a-ZrNbOxNy (Zr:Nb = 55:45, O:N = 57:43) | ML-r2SCAN+rVV10 (remark: a learned potential made the glass) | mass density 5.5 g/cm³
amorphous Ga44Ge21In9S26 | ML-r2SCAN+rVV10 (remark: a learned potential made the glass) | mass density 4.8 g/cm³